Machine-learning estimates for known or invented materials.

crystal  space group  system  method  remark  depth ΔE of the deepest defect level from the closer of Ec and Ev [eV]
AgMg2InSe4  Cm  interstitial Kr  ML-r2SCAN+rVV10, against HSE06's band edges  -  0.255
monoclinic Ga3AlN4  Pm, #6  substitutional Zn on the Al site (ZnAl)  ML-r2SCAN, against HSE06's band edges  -  0.68
tetragonal MgHg2CdSe4  I-42m, #121  Ag at an interstitial site (Ag_{i})  ML-r2SCAN+rVV10, against HSE06's band edges  -  0.125
Ca2ZnO3  C2/c  interstitial H  ML-r2SCAN, against HSE06's band edges  -  1.04
orthorhombic Cd4OS3  Pmn2_1, #31  substitutional Cu on the Cd site (CuCd)  ML-r2SCAN, against HSE06's band edges  -  0.69
orthorhombic TiSn3O8  Immm, #71  Ru at an interstitial site (Ru_{i})  ML-r2SCAN, against HSE06's band edges  -  1.90
rhombohedral ZnInAsSe  R3m, #160  Ru at an interstitial site (Ru_{i})  ML-r2SCAN+rVV10, against HSE06's band edges  -  0.330
monoclinic Ag2ZnIn2S5  Cm, #8  substitutional Bi on the S site (BiS)  ML-r2SCAN, against HSE06's band edges  -  0.416
rhombohedral O6RhSc3  R-3, no. 148  sodium substituting for scandium  ML-r2SCAN, against HSE06's band edges  -  1.25
zinc silicate phase II  -  substitutional Cr on the Si site (CrSi)  ML-r2SCAN, against HSE06's band edges  -  1.83
rhombohedral Tm3AlO6  R-3, #148  H at an interstitial site (H_{i})  ML-r2SCAN, against HSE06's band edges  4f levels left out  2.78
orthorhombic PbS (lead sulfide)  Cmcm, #63  substitutional Pd on the Pb site (PdPb)  ML-r2SCAN+rVV10, against HSE06's band edges  -  0.55
WAs2Te2  P3m1  interstitial Mg  ML-r2SCAN+rVV10, against HSE06's band edges  -  0.299
monoclinic Sn3P4H4PbO12  P2_1, #4  substitutional As on the O site (AsO)  ML-r2SCAN, against HSE06's band edges  -  1.42
tetragonal Ba2ZrO4  I4/mmm, #139  H at an interstitial site (H_{i})  ML-r2SCAN, against HSE06's band edges  -  1.23
alpha-Al4SiC4  -  H at an interstitial site (H_{i})  ML-r2SCAN, against HSE06's band edges  -  0.53
antifluorite magnesium silicide  -  H at an interstitial site (H_{i})  ML-r2SCAN, against HSE06's band edges  -  0.128
hexagonal SiC (silicon carbide)  P6_3mc, #186  substitutional Ir on the Si site (IrSi)  ML-r2SCAN, against HSE06's band edges  -  1.25
tetragonal SrNdAlGeO6  P4_2/m, #84  Ga at an interstitial site (Ga_{i})  ML-r2SCAN, against HSE06's band edges  4f levels left out  1.85
hexagonal GaN (gallium nitride)  P6_3mc, #186  H at an interstitial site (H_{i})  ML-r2SCAN, against HSE06's band edges  -  0.55
hexagonal MgTe (magnesium telluride)  P6_3/mmc, #194  substitutional vanadium on the Mg site  ML-r2SCAN+rVV10, against HSE06's band edges  -  0.400
In4As3P  Pmm2  interstitial H  ML-r2SCAN+rVV10, against HSE06's band edges  -  0.098
orthorhombic Na3AlSb2  Cmce, #64  H at an interstitial site (H_{i})  ML-r2SCAN+rVV10, against HSE06's band edges  -  0.54
BaSn3O4  P-62c  interstitial H  ML-r2SCAN, against HSE06's band edges  -  0.88
cubic InAl3As4  P-43m, #215  substitutional vanadium on the In site  ML-r2SCAN, against HSE06's band edges  -  0.50
tetragonal Ag2CaGeTe4  I-4, #82  substitutional Sb on the Ge site (SbGe)  ML-r2SCAN+rVV10, against HSE06's band edges  -  0.475
Mg3ZnS4  Pmn21  P on S's site  ML-r2SCAN, against HSE06's band edges  -  1.79
monoclinic InAl3N4  Cm, #8  substitutional Pt on the In site (PtIn)  ML-r2SCAN, against HSE06's band edges  -  1.40
Mg4Ta2O9  P-3c1  interstitial Cl  ML-r2SCAN, against HSE06's band edges  -  2.60
tetragonal Be4Se3S  I-42m, #121  substitutional N on the Se site (NSe)  ML-r2SCAN, against HSE06's band edges  -  0.51
K3GdP2  Ibam  Ba on K's site  ML-r2SCAN, against HSE06's band edges  -  0.339
tetragonal KMgP  P4/nmm, #129  substitutional Ga on the P site (GaP)  ML-r2SCAN, against HSE06's band edges  -  1.01